Source of all values: a machine-learned model estimating the named method's output, not calculations or measurements. Some random noise has been added.

Here the relaxed interfacial work of separation for CoAl(110) in contact with rock salt-type MgO(001) across an interface containing 11.4 atoms of chlorine per square nanometre (remark: this method failed a lab check: a work of adhesion's change between two substrates) is given by ML-estimated r²SCAN+rVV10 as 0.81 J/m².
The table lists the ML-estimated r²SCAN interfacial segregation energy for a single platinum interstitial at the junction of amorphous Tb₂O₃ and Si(001) (remark: an idealized interface; a learned potential made the glass) as -1.75 eV.
ML-estimated HSE incremental binding energy (separate cluster and interstitial minus the combined complex, all neutral) for a vacancy whose nearest neighbours include one Sb in diamond cubic Si (Fd-3m) with a single ruthenium interstitial attached: about 3.6 eV.
When the Ag(Si)–Cu(Si) center in zincblende Si₀.₅Ge₀.₅ (an ordered alloy) is treated with ML-estimated HSE, the binding energy (positive = bound) for neutral defects is 1.0 eV.
The value we adopt for the ML-estimated HSE complex binding energy (sum of the two neutral formation energies minus that of the neutral pair) of the first-neighbour pair formed by calcium substituting for W and substitutional nitrogen on the S site in 1L-WS₂ is 0.7 eV.
Within ML-estimated HSE, the capture energy (drop in energy on adding one neutral interstitial to the neutral cluster) for the complex formed when the copper interstitial joins a vacancy decorated with three Mg on adjacent substitutional sites in diamond-cubic Ge (Fd-3m) comes to about 2.18 eV.
The short answer is that the ML-estimated r²SCAN+rVV10 relaxed work of separation (impurity left on the energetically preferred surface) for Cr(110) on TaN(101̄0) (tungsten carbide type) with 9.2e14 fluorine atoms per square centimetre between them (remark: this method has passed no lab check, and failed one on pairs that react) is 0.4 J/m².
At the ML-estimated r²SCAN level, the segregation energy (best interface site versus semiconductor bulk, negative values favour pile-up) for a single aluminum atom replacing Si sitting between the LaCu₂ film and the Si(111) surface (remark: an idealized interface) is -1.04 eV.
If you need the binding energy (separated minus paired, all defects neutral) for a pair of adjacent defects in 1L-MoSe₂ comprising lithium substituting for Mo and nitrogen at a site normally held by Se, ML-estimated HSE gives 0.6 eV.
ML-estimated HSE puts the Eb for neutral pair from neutral constituents (energy released on pairing) for interstitial Hf next to interstitial Zn in C-type scandium oxide at 0.3 eV.
